crystal & symmetry & functional & electron effective mass [m_e] \\
\hline
BeMgCaS3 & Immm & ML-r2SCAN+rVV10 & 0.5 \\
AlCa3Sb3 & Cmce & ML-r2SCAN+rVV10 & 0.4 \\
Zn2As2O2S3 & C2/m & ML-r2SCAN & 0.6 \\
AgSc4Rb3F14 & P-6 & ML-r2SCAN+rVV10 & 4 \\
TaInZn2N4 & P1 & ML-r2SCAN & 0.3 \\
PuPa2Rb3O9 & P2_1/c & ML-r2SCAN & 21 \\
P12H12Cl2N8 & C2/c & ML-r2SCAN+rVV10 & 2.2 \\
Th5LaK2O11P & P2_1/m & ML-r2SCAN, without spin-orbit coupling, over all directions & 1.5 \\
Zn2AgF5 & Cmcm & ML-r2SCAN & 0.5 \\
BeB12N2 & R-3m & ML-r2SCAN & 0.5 \\
W2O3(PO4)2 & P21/c & ML-r2SCAN+U+rVV10 & 3 \\
K2SnBr6O18 & R-3 & ML-r2SCAN & 1.4 \\